orthorhombic Cs$_{3}$Si$_{2}$Br$_{9}$ [Cmc2$_{1}$]; ML-r²SCAN+U+rVV10; m$_{e}$* 0.8 m₀
tetragonal Pb$_{2}$Ca$_{4}$HfO$_{8}$ [I4/mmm]; ML-DFT-r2SCAN; ΔE$_{f}$ -2.7 eV per atom
SrPo [Fm-3m]; ML-HSE06+D3; predicted band gap E$_{g}$ 2.1 eV
tetragonal LaReSi$_{5}$ [P4/mmm]; ML-DFT-r2SCAN; ΔE$_{f}$ -0.2 eV per atom
a-Sn$_{0.62}$Nb$_{0.19}$In$_{0.19}$O$_{2}$; ML-DFT-r2SCAN (remark: a learned potential made the glass); zero-frequency dielectric constant 16
tetragonal YCu$_{2}$Al$_{2}$ [I4/mmm], Cu_Al + Al_Cu antisite pair, charge: 0; ML-DFT-r2SCAN; formation energy of a close antisite pair 0.6 eV
Nb5Zn3SiIr4 [I4/m], Nb and Ir on each other's sites, charge: 0; ML-DFT-r2SCAN; formation energy of a close antisite pair 1.2 eV
Al17O21N3 [Cm]; ML-DFT-HSE06; predicted band gap E$_{g}$ 5.6 eV
amorphous W61Ta22Mg17 oxynitride with 6% N; ML-r²SCAN+rVV10 (remark: a learned potential made the glass); formation energy relative to the pure elements -2.4 eV per atom
junction between GaAs$_{1-x}$Sb$_{x}$ (x = 0.5625) and In$_{0.5}$Al$_{0.5}$As$_{0.4375}$Sb$_{0.5625}$ on GaSb(001); ML-HSE06+SOC (remark: this method failed a lab check); barrier height for electrons going from the first layer to the second layer 0.4 eV
orthorhombic SiSeS [Cmmm], P replacing Si; ML-r²SCAN+rVV10 with HSE06 band edges (remark: further charges may be stable); charge-state transition level (+1/0) referenced to the VBM 1.6 eV
trigonal TaTe$_{3}$Ga$_{2}$ [P$\bar{3}$m1], (11$\bar{2}$0) slab; ML-DFT-r2SCAN; surface energy σ 0.3 J m⁻²
KAsF6 [R-3m], C on As's site; ML-DFT-HSE06 (remark: further charges may be stable); charge-state transition level (0/-1) referenced to the VBM 2.9 eV
a-Ga$_{0.55}$Bi$_{0.34}$Se$_{0.11}$; ML-r²SCAN with HSE06's shift (remark: a learned potential made the glass; this method failed a lab check); predicted Tauc gap 0.6 eV
La3S2Cl5 [Pnma]; ML-DFT-HSE06; predicted band gap E$_{g}$ 4.3 eV
monoclinic Zr$_{2}$Mn$_{3}$Al [C2/c], (10$\bar{2}$) slab; ML-DFT-r2SCAN; E$_{ads}$(H) from r2SCAN -1.0 eV
tetragonal ZrPdBN [P4/nmm], (100) slab; ML-DFT-r2SCAN; surface energy σ 1.8 J m⁻²
amorphous Be0.9Si0.1O1.1 on InGaAs2; ML-r²SCAN with hybrid band edges (remark: a learned potential made the glass; this method failed a lab check); conduction-edge offset (insulator relative to the semiconductor) 4.2 eV
monoclinic Pt$_{3}$SeS$_{2}$ [C2/c], S_Se + Se_S antisite pair, charge: 0; ML-r²SCAN+rVV10; formation energy of a close antisite pair 0.1 eV
amorphous In70Hf23Ga7 oxide; ML-r²SCAN+rVV10 (remark: a learned potential made the glass); Young's modulus 115 GPa
tetragonal K$_{5}$TeSe$_{2}$ [I4/m], (231) slab, from the bulk band edges; ML-DFT-r2SCAN; ionization potential (IP) 3.2 eV
Sc24Ti4Mo3Pd7Pt2 [P312]; ML-DFT-r2SCAN; predicted band gap E$_{g}$ 0.0 eV
orthorhombic NaBaP$_{3}$O$_{9}$ [P2$_{1}$2$_{1}$2$_{1}$]; ML-r²SCANh; static relative permittivity 6.3
rhombohedral MgAt$_{2}$ [R$\bar{3}$m]; ML-DFT-HSE06; predicted band gap E$_{g}$ 3.0 eV